- Ba2Pd3GeSn4 (P-4m2): ML-r2SCAN solar absorptance αs (opaque) 38.7 %
- Mg4InAg18Sb (Imm2): ML-r2SCAN solar absorptance αs (opaque) 20.8 %